Surrogate-model predictions

compound  functional  remark  interface separation energy [J m⁻²]
Ti₅Al₂C₃(0001) [R3̄m] deposited on ZnTiO₃(0001) [R3̄]  ML-r2SCAN+rVV10  this method failed a lab check: work of separation  3.29
YbHg(100) [Pm3̄m] deposited on TiAlN₂(001) [P4/mmm] [rock salt (100)]  ML-r2SCAN+rVV10  -  1.72